Neural-network predictions for known or invented materials:

Q: What does ML-r2SCAN+rVV10 give for Ir(111) on PbF2(110) (fluorite structure) (remark: this method failed a lab check)?
A: The equilibrium contact angle is 139 deg.

Q: What does ML-r2SCAN+rVV10 give for Mo2C (101) covered by Ga (010) (remark: this method failed a lab check)?
A: The equilibrium contact angle is 0 deg.

Q: What does ML-r2SCAN+rVV10 give for ZnF2 (110) covered by Pd (001) (remark: this method failed a lab check)?
A: The equilibrium contact angle is 129 deg.

Task: estimate the ML-r2SCAN+rVV10 result for Ru-terminated RuSi (111) covered by Li (110) (remark: this method failed a lab check).
Answer: equilibrium contact angle 1 deg

Task: estimate the ML-r2SCAN+rVV10 result for polar orthorhombic hafnia-structured HfO2 (210) covered by Al3Sc (111) (remark: this method failed a lab check).
Answer: equilibrium contact angle 96 deg

Q: What does ML-r2SCAN+rVV10 give for SnO2 (101) covered by Sn (100) (remark: this method failed a lab check)?
A: The equilibrium contact angle is 4 deg.

Q: What does ML-r2SCAN+rVV10 give for V(110) on Hf-ended HfB2(0001) (aluminium diboride structure) (remark: this method failed a lab check)?
A: The equilibrium contact angle is 52 deg.

Q: What does ML-r2SCAN+rVV10 give for Sr-terminated SrHfO3 (010) covered by Al3Sc (111) (remark: this method failed a lab check)?
A: The equilibrium contact angle is 109 deg.

Q: What does ML-r2SCAN+rVV10 give for SrO (001) covered by Cu3Au (111) (remark: this method failed a lab check)?
A: The equilibrium contact angle is 117 deg.

Task: estimate the ML-r2SCAN+rVV10 result for Ag(001) on B-ended HfB2(0001) (aluminium diboride structure) (remark: this method failed a lab check).
Answer: equilibrium contact angle 1 deg

Q: What does ML-r2SCAN+rVV10 give for polar orthorhombic hafnia-structured HfO2 (110) covered by Co (0001) (remark: this method failed a lab check)?
A: The equilibrium contact angle is 109 deg.

Task: estimate the ML-r2SCAN+rVV10 result for tetragonal zirconia-structured HfO2 (001) covered by Pd (111) (remark: this method failed a lab check).
Answer: equilibrium contact angle 110 deg

Task: estimate the ML-r2SCAN+rVV10 result for PbWO4 (101) covered by Ag (001) (remark: this method failed a lab check).
Answer: equilibrium contact angle 126 deg

Q: What does ML-r2SCAN+rVV10 give for LiCl (001) covered by Cr (110) (remark: this method failed a lab check)?
A: The equilibrium contact angle is 148 deg.

Q: What does ML-r2SCAN+rVV10 give for RuB2 (210) covered by Al (001) (remark: this method failed a lab check)?
A: The equilibrium contact angle is 0 deg.

Task: estimate the ML-r2SCAN+rVV10 result for La(111) on BaO(110) (rock salt structure) (remark: this method failed a lab check).
Answer: equilibrium contact angle 30 deg

Task: estimate the ML-r2SCAN+rVV10 result for Ce(001) on ZrSi2(001) (C49 structure) (remark: this method failed a lab check).
Answer: equilibrium contact angle 19 deg

Task: estimate the ML-r2SCAN+rVV10 result for B-terminated ReB2 (0001) covered by CoAl (110) (remark: this method failed a lab check).
Answer: equilibrium contact angle 75 deg

Task: estimate the ML-r2SCAN+rVV10 result for CoSi2 (110) covered by Pd (001) (remark: this method failed a lab check).
Answer: equilibrium contact angle 5 deg

Q: What does ML-r2SCAN+rVV10 give for N-terminated Ta2N (11−21) covered by Os (0001) (remark: this method failed a lab check)?
A: The equilibrium contact angle is 93 deg.

Task: estimate the ML-r2SCAN+rVV10 result for K(110) on WSi2(101) (molybdenum disilicide structure) (remark: this method failed a lab check).
Answer: equilibrium contact angle 0 deg

Q: What does ML-r2SCAN+rVV10 give for Ti-terminated Ti5Si3 (0001) covered by Al3Sc (111) (remark: this method failed a lab check)?
A: The equilibrium contact angle is 43 deg.

Task: estimate the ML-r2SCAN+rVV10 result for Bi2O3 (010) covered by Tl (0001) (remark: this method failed a lab check).
Answer: equilibrium contact angle 94 deg

Q: What does ML-r2SCAN+rVV10 give for SrHfO3 (001) covered by Al (111) (remark: this method failed a lab check)?
A: The equilibrium contact angle is 73 deg.

Task: estimate the ML-r2SCAN+rVV10 result for Y2SiO5 (001) covered by Pd (111) (remark: this method failed a lab check).
Answer: equilibrium contact angle 114 deg

Q: What does ML-r2SCAN+rVV10 give for N-terminated Ta2N (−12−11) covered by Hf (0001) (remark: this method failed a lab check)?
A: The equilibrium contact angle is 15 deg.

Task: estimate the ML-r2SCAN+rVV10 result for Ni2B (101) covered by Au (111) (remark: this method failed a lab check).
Answer: equilibrium contact angle 0 deg

Task: estimate the ML-r2SCAN+rVV10 result for Hf(0001) on SiO2(0001) (quartz structure) (remark: this method failed a lab check).
Answer: equilibrium contact angle 141 deg

Task: estimate the ML-r2SCAN+rVV10 result for MoN (0001) covered by Pt3Sn (111) (remark: this method failed a lab check).
Answer: equilibrium contact angle 63 deg

Q: What does ML-r2SCAN+rVV10 give for PbWO4 (001) covered by Ba (110) (remark: this method failed a lab check)?
A: The equilibrium contact angle is 8 deg.

Q: What does ML-r2SCAN+rVV10 give for Al(111) on Al-ended V2AlC(0001) (211 MAX structure) (remark: this method failed a lab check)?
A: The equilibrium contact angle is 4 deg.

Task: estimate the ML-r2SCAN+rVV10 result for NiGe (011) covered by Hf (0001) (remark: this method failed a lab check).
Answer: equilibrium contact angle 49 deg